# Output of a DFT surrogate for materials that may not exist (not calculations)

ML-r2SCAN+rVV10 with HSE06 band edges predicts that the Al2O3(100) [C2/m]/PbSe(110) [Fm-3m] heterojunction has a valence band offset E_v(Al2O3) − E_v(PbSe) of -3.04 eV. ML-r2SCAN+rVV10 with HSE06 band edges gives the NaCl(100) [Fm-3m]/InAs(110) [F-43m] heterojunction a valence band offset E_v(NaCl) − E_v(InAs) of -3.10 eV. ML-r2SCAN+rVV10 with HSE06 band edges predicts that the ZrMo2O8(20-1) [C2/c]/BiVO4(110) [C2/c] heterojunction has a valence band offset E_v(ZrMo2O8) − E_v(BiVO4) of -1.28 eV. ML-r2SCAN+rVV10 with HSE06 band edges predicts that the Tm2O3(110) [Ia-3]/NaI(100) [Fm-3m] heterojunction (remark: 4f levels left out) has a valence band offset E_v(Tm2O3) − E_v(NaI) of -0.76 eV. ML-r2SCAN+rVV10 with HSE06 band edges predicts that the Ca3BiN(100) [Pm-3m]/BiAlO3(11-20) [R3c] heterojunction has a valence band offset E_v(Ca3BiN) − E_v(BiAlO3) of 3.32 eV. ML-r2SCAN+rVV10 with HSE06 band edges gives the CaCd2P2(0001) [P-3m1]/Sb2S3(100) [Pnma] heterojunction a valence band offset E_v(CaCd2P2) − E_v(Sb2S3) of 1.27 eV. ML-r2SCAN+rVV10 with HSE06 band edges predicts that the Cu2SiSe3(010) [Cc]/SrIn2O4(001) [Pnma] heterojunction has a valence band offset E_v(Cu2SiSe3) − E_v(SrIn2O4) of 2.66 eV. ML-r2SCAN+rVV10 with HSE06 band edges predicts that Fm-3m NaBr(100) on P2/c YTaO4(001) has a valence band offset E_v(NaBr) − E_v(YTaO4) of 1.05 eV. ML-r2SCAN+rVV10 with HSE06 band edges gives the Ba4As2O(001) [I4/mmm]/Cu2O(111) [Pn-3m] heterojunction, lattice match 2 a valence band offset E_v(Ba4As2O) − E_v(Cu2O) of 0.68 eV. ML-r2SCAN+rVV10 with HSE06 band edges predicts that Pnma SrZrO3(010) on F-43m ZnSe(110) has a valence band offset E_v(SrZrO3) − E_v(ZnSe) of -1.96 eV. ML-r2SCAN+rVV10 with HSE06 band edges gives the MnTe(10-10) [P63/mmc]/BaAgSb(0001) [P63/mmc] heterojunction, lattice match 3 a valence band offset E_v(MnTe) − E_v(BaAgSb) of -1.28 eV. ML-r2SCAN+rVV10 with HSE06 band edges predicts that Fm-3m CaTe(100) on 4H SiC(10-10), fit 3 has a valence band offset E_v(CaTe) − E_v(SiC) of 0.59 eV. ML-r2SCAN+rVV10 with HSE06 band edges predicts that the SrO(100) [Fm-3m]/Ba2ZrO4(110) [I4/mmm] heterojunction, lattice match 3 has a valence band offset E_v(SrO) − E_v(Ba2ZrO4) of 0.39 eV. ML-r2SCAN+rVV10 with HSE06 band edges predicts that the CsCuO(100) [Cmcm]/InGaSb2(112) [P-4m2] [zincblende (110)] heterojunction has a valence band offset E_v(CsCuO) − E_v(InGaSb2) of -0.73 eV. ML-r2SCAN+rVV10 with HSE06 band edges predicts that F-43m CdTe(111)B on P63mc InN(10-10) has a valence band offset E_v(CdTe) − E_v(InN) of 0.48 eV. ML-r2SCAN+rVV10 with HSE06 band edges predicts that the MgO2H2(0001) [P-3m1]/ZnCl2(010) [Pna21] heterojunction has a valence band offset E_v(MgO2H2) − E_v(ZnCl2) of 3.08 eV. ML-r2SCAN+rVV10 with HSE06 band edges gives the CuInS2(101) [I-42d]/BaSiF6(10-10) [R-3m] heterojunction a valence band offset E_v(CuInS2) − E_v(BaSiF6) of 5.15 eV. ML-r2SCAN+rVV10 with HSE06 band edges predicts that the RbTmS2(10-14) [R-3m]/Cu3PSe4(110) [Pmn21] heterojunction (remark: 4f levels left out) has a valence band offset E_v(RbTmS2) − E_v(Cu3PSe4) of -0.71 eV. ML-r2SCAN+rVV10 with HSE06 band edges predicts that the SrTiO3(100) [Pm-3m]/ZnF2(100) [P42/mnm] heterojunction has a valence band offset E_v(SrTiO3) − E_v(ZnF2) of 2.27 eV. ML-r2SCAN+rVV10 with HSE06 band edges predicts that the TlSbTe2(10-14) [R-3m]/BN(110) [F-43m] heterojunction has a valence band offset E_v(TlSbTe2) − E_v(BN) of 3.20 eV. ML-r2SCAN+rVV10 with HSE06 band edges predicts that the Ba3As2O8(0001) [R-3m]/TeO2(110) [P41212] heterojunction has a valence band offset E_v(Ba3As2O8) − E_v(TeO2) of -0.64 eV. ML-r2SCAN+rVV10 with HSE06 band edges gives Pnma GdAlO3(100) on P4/nmm LaCuOS(101) (remark: 4f levels left out) a valence band offset E_v(GdAlO3) − E_v(LaCuOS) of -2.84 eV. ML-r2SCAN+rVV10 with HSE06 band edges gives the Na2S(111) [Fm-3m]/Ag2O3(110) [Fdd2] heterojunction a valence band offset E_v(Na2S) − E_v(Ag2O3) of 0.25 eV. ML-r2SCAN+rVV10 with HSE06 band edges predicts that the HfS2(0001) [P-3m1]/Cu2MgSiS4(110) [Pmn21] heterojunction has a valence band offset E_v(HfS2) − E_v(Cu2MgSiS4) of -0.88 eV. ML-r2SCAN+rVV10 with HSE06 band edges gives the NaTmS2(10-14) [R-3m]/Sc2O3(100) [Ia-3] heterojunction (remark: 4f levels left out) a valence band offset E_v(NaTmS2) − E_v(Sc2O3) of 1.74 eV. ML-r2SCAN+rVV10 with HSE06 band edges gives R-3m RbTmS2(0001) on P4/mmm Ca3BN3(110) (remark: 4f levels left out) a valence band offset E_v(RbTmS2) − E_v(Ca3BN3) of 0.42 eV. ML-r2SCAN+rVV10 with HSE06 band edges gives the SrMoO4(001) [I41/a]/PtP2(100) [Pa-3] heterojunction a valence band offset E_v(SrMoO4) − E_v(PtP2) of -3.47 eV. ML-r2SCAN+rVV10 with HSE06 band edges gives the Dy2O2Te(103) [I4/mmm]/RbDyO2(10-14) [R-3m] heterojunction (remark: 4f levels left out) a valence band offset E_v(Dy2O2Te) − E_v(RbDyO2) of 2.59 eV. ML-r2SCAN+rVV10 with HSE06 band edges gives the BaTiO3(100) [Amm2]/Te4O9(0001) [R-3] heterojunction a valence band offset E_v(BaTiO3) − E_v(Te4O9) of 0.52 eV. ML-r2SCAN+rVV10 with HSE06 band edges gives the MgTa2O6(100) [P42/mnm]/Si(100) [Fd-3m] heterojunction a valence band offset E_v(MgTa2O6) − E_v(Si) of -3.64 eV. ML-r2SCAN+rVV10 with HSE06 band edges gives the SnO2(101) [P42/mnm]/SiSe2(010) [Ibam] heterojunction a valence band offset E_v(SnO2) − E_v(SiSe2) of -1.70 eV. ML-r2SCAN+rVV10 with HSE06 band edges predicts that the Xe(110) [Fm-3m]/GeS(100) [Pnma] heterojunction has a valence band offset E_v(Xe) − E_v(GeS) of -2.93 eV.